{"compound": "gallium molybdenum oxide (Ga12MoO19)", "space_group": "C2/m, no. 12", "system": "(010) surface plane", "method": "ML-r2SCAN", "E_vac − EF [eV]": 4.31}
{"compound": "SrAgGe3", "space_group": "I4mm", "system": "(100) surface", "method": "ML-r2SCAN", "E_vac − EF [eV]": 3.73}
{"compound": "SrScO2", "space_group": "I-4m2", "system": "(100) surface", "method": "ML-r2SCAN", "E_vac − EF [eV]": 2.66}
{"compound": "HfNb2Pt", "space_group": "P4/nmm", "system": "(103) surface", "method": "ML-r2SCAN", "E_vac − EF [eV]": 4.10}
{"compound": "manganese germanide (Mn13Ge2)", "space_group": "P-1, no. 2", "system": "(1-10) surface plane", "method": "ML-r2SCAN", "E_vac − EF [eV]": 4.06}
{"compound": "tantalum titanium niobium nitride (TaTi3Nb2N3)", "space_group": "P4/mmm, no. 123", "system": "(100) surface plane", "method": "ML-r2SCAN", "E_vac − EF [eV]": 3.45}
{"compound": "Hf2SeI2", "space_group": "P-62c, no. 190", "system": "(0001) surface plane", "method": "ML-r2SCAN+rVV10", "E_vac − EF [eV]": 3.13}
{"compound": "intermetallic Th4Bi3", "space_group": "I-43d, no. 220", "system": "(211) surface plane", "method": "ML-r2SCAN+rVV10", "E_vac − EF [eV]": 3.33}